Machine-learning estimates, not calculations

ML-estimated r²SCAN+rVV10 predicts that the orthorhombic Ti3B4 (001)/orthorhombic Cu3Al (100) interface has a W_sep of 3.04 J m⁻².
ML-estimated r²SCAN+rVV10 gives the silicon carbide (110) (F-43m)/rhombohedral nickel chloride (0001) interface a W_sep of 0.37 J m⁻².
ML-estimated r²SCAN+rVV10 predicts that the cubic sodium fluoride (100)/orthorhombic Ag5SbS4 (010) interface has a W_sep of 0.21 J m⁻².
ML-estimated r²SCAN+rVV10 gives the orthorhombic calcium stannate (001)/orthorhombic lanthanum scandate (100) interface a W_sep of 2.99 J m⁻².